Values estimated by a neural network for real and hypothetical materials (not first-principles results).

formula	method	remark	work of separation W_sep [J/m2]
Ti(10-10)/Ag₃AsS₃(11-20) stack	ML-r²SCAN+rVV10	this method failed a lab check	3.93
Nb(100)/MoSe₂(0001) stack	ML-r²SCAN+rVV10	this method failed a lab check	1.56
PbSe(110)/NaTmS₂(0001) stack	ML-r²SCAN+rVV10	this method failed a lab check	0.53
Ru(0001)/Ta₂C(01-11) stack	ML-r²SCAN+rVV10	this method failed a lab check	4.91
InF₃(01-12)/CdTe(100) stack	ML-r²SCAN+rVV10	this method failed a lab check	0.73
P6/mmm YSi2(10-10) on F-43m GaAs(100)	ML-r²SCAN+rVV10	this method failed a lab check	1.62
Ca₄As₂O(001)/Mo₅Si₃(101) stack	ML-r²SCAN+rVV10	this method failed a lab check	1.83
K₂HgO₂(001)/SmSI(0001) stack	ML-r²SCAN+rVV10	this method failed a lab check	0.16